# Neural-network predictions for known or invented materials (not calculations)

ML-r2SCAN run on crystalline Tl3ZnC4 on amorphous ZrO2 (remark: a learned potential made the glass) finished: rigid work of separation = 1.04 J m⁻²
ML-r2SCAN run on Bi3Pd on amorphous Al2O3 with 4.5 O/nm² between them (remark: a learned potential made the glass) finished: rigid work of separation = 1.84 J m⁻²
ML-r2SCAN run on a-Al2O3–largely disordered Y3Lu interface (remark: a learned potential made the glass) finished: rigid work of separation = 4.66 J m⁻²
ML-r2SCAN run on a-SiO2–Al interface (remark: a learned potential made the glass) finished: rigid work of separation = 0.86 J m⁻²
ML-r2SCAN run on a-Al2O3–AuGa interface, with 4.5 O/nm² at the interface (remark: a learned potential made the glass) finished: rigid work of separation = 2.60 J m⁻²
ML-r2SCAN run on a-SiO2–Cr3Zn interface (remark: a learned potential made the glass) finished: rigid work of separation = 0.63 J m⁻²
ML-r2SCAN run on a-ZrO2–crystalline NbCoC2 interface (remark: a learned potential made the glass) finished: rigid work of separation = 1.64 J m⁻²
ML-r2SCAN run on a-ZrO2–Al3Co interface (remark: a learned potential made the glass) finished: rigid work of separation = 1.88 J m⁻²
ML-r2SCAN run on a-HfSiO4–crystalline Ti3CoN4 interface (remark: a learned potential made the glass) finished: rigid work of separation = 1.01 J m⁻²
ML-r2SCAN run on a-ZrO2–Bi3Si interface (remark: a learned potential made the glass) finished: rigid work of separation = 0.38 J m⁻²
ML-r2SCAN run on Zn on amorphous Al2O3 (remark: a learned potential made the glass) finished: rigid work of separation = 0.72 J m⁻²
ML-r2SCAN run on a-HfO2–crystalline Mo3Ta interface (remark: a learned potential made the glass) finished: rigid work of separation = 2.77 J m⁻²
ML-r2SCAN run on a-Al2O3–Pt3Ca interface (remark: a learned potential made the glass) finished: rigid work of separation = 1.74 J m⁻²
ML-r2SCAN run on a-HfSiO4–Be3Ir interface (remark: a learned potential made the glass) finished: rigid work of separation = 2.58 J m⁻²
ML-r2SCAN run on a-HfSiO4–crystalline Lu interface, with 7 O/nm² at the interface (remark: a learned potential made the glass) finished: rigid work of separation = 3.30 J m⁻²
ML-r2SCAN run on Nb3Al on amorphous Al2O3 with 7 O/nm² between them (remark: a learned potential made the glass) finished: rigid work of separation = 2.18 J m⁻²